Machine-learning estimates, not calculations

Within surrogate r2SCAN+rVV10, a film of I4/mmm HfH2 (112) on Fm-3m PbF2 (111) (remark: this method failed a lab check: work of separation) is found to have a work of separation W_sep of 1.2 J/m2. Within surrogate r2SCAN+rVV10, a film of F-43m BN (110) on P42/nmc HfO2 (100) is found to have a work of separation W_sep of 2.4 J/m2. a film of Fm-3m Pt (111) on Fm-3m Ba2MgWO6 (111) was studied in surrogate r2SCAN+rVV10 (remark: this method failed a lab check: work of separation), where its work of separation W_sep equals 1.3 J/m2. a film of Cmcm Zr3AlN (001) on R-3m RbLaS2 (10-14) was studied in surrogate r2SCAN+rVV10 (remark: this method failed a lab check: work of separation), where its work of separation W_sep equals 1.1 J/m2. CuPd (110)/LaGaO3 (120) was studied in surrogate r2SCAN+rVV10 (remark: this method failed a lab check: a work of adhesion's change between two substrates), where its work of separation W_sep equals 1.4 J/m2. Within surrogate r2SCAN+rVV10, Cmcm ZrGe2(010) on Pm-3m TbMg(100) is found to have a work of separation W_sep of 3.3 J/m2. Within surrogate r2SCAN+rVV10, a film of P4/mbm Ta3B2 (100) on Fm-3m PmPo (100) is found to have a work of separation W_sep of 2.4 J/m2. Within surrogate r2SCAN+rVV10, a film of Fm-3m Ag (110) on I41/amd ThCl4 (100) (remark: this method failed a lab check: work of separation) is found to have a work of separation W_sep of 0.3 J/m2. a film of I4/mcm Cr5B3 (101) on P63/mmc C (0001) was studied in surrogate r2SCAN+rVV10, where its work of separation W_sep equals 1 J/m2. Pm-3m CsPbCl3(110) on Pnma LaScO3(001) was studied in surrogate r2SCAN+rVV10, where its work of separation W_sep equals 0.9 J/m2. a film of I4/mmm Pt2Si (100) on C2221 BaNb2O6 (021) was studied in surrogate r2SCAN+rVV10 (remark: this method failed a lab check: work of separation), where its work of separation W_sep equals 0.7 J/m2. Within surrogate r2SCAN+rVV10, a film of I4/mmm Pt2Si (101) on Fd-3m YPt2 (111) is found to have a work of separation W_sep of 3.3 J/m2. Within surrogate r2SCAN+rVV10, a film of Pmmn Cu3Ge (100) on P63/m AcCl3 (10-10) (remark: this method failed a lab check: work of separation) is found to have a work of separation W_sep of 0.3 J/m2. Within surrogate r2SCAN+rVV10, a film of Fm-3m SrF2 (111) on P-3m1 CaMg2Bi2 (0001) is found to have a work of separation W_sep of 0.6 J/m2. Within surrogate r2SCAN+rVV10, a film of P63/mmc Tc (0001) on F-43m ZnS (110) (remark: this method failed a lab check: work of separation) is found to have a work of separation W_sep of 1.9 J/m2. Within surrogate r2SCAN+rVV10, a film of Fd-3m YRh2 (110) on Fm-3m LiBr (110) (remark: this method failed a lab check: work of separation) is found to have a work of separation W_sep of 0.9 J/m2. Within surrogate r2SCAN+rVV10, Au (111)/α-silicon nitride-structured Si3N4 (10−10) (remark: this method failed its lab check) is found to have a work of separation W_sep of 1.6 J/m2. Within surrogate r2SCAN+rVV10, a film of Fddd TiSi2 (010) on Fm-3m Pt (111) is found to have a work of separation W_sep of 5 J/m2. Within surrogate r2SCAN+rVV10, a film of I-42m V3S (100) on P6/mmm NbAu2 (10-11) is found to have a work of separation W_sep of 3.5 J/m2. Within surrogate r2SCAN+rVV10, a film of Pnma Ru2Si (001) on Fd-3m Si (100) (remark: this method failed a lab check: work of separation) is found to have a work of separation W_sep of 4.4 J/m2. a film of Fm-3m Co (111) on I4/mmm TiH2 (101) was studied in surrogate r2SCAN+rVV10, where its work of separation W_sep equals 3.5 J/m2. Within surrogate r2SCAN+rVV10, a film of Imm2 Cu2GeTe3 (010) on C2/m Al2O3 (100) (remark: this method failed a lab check: work of separation) is found to have a work of separation W_sep of 0.3 J/m2. P4/mcc TaTe4(110) on Fm-3m KF(100) was studied in surrogate r2SCAN+rVV10 (remark: this method failed a lab check: work of separation), where its work of separation W_sep equals 0.2 J/m2. Within surrogate r2SCAN+rVV10, a film of I41/amd Sn (101) on P6/mmm YCu5 (0001) is found to have a work of separation W_sep of 2.3 J/m2.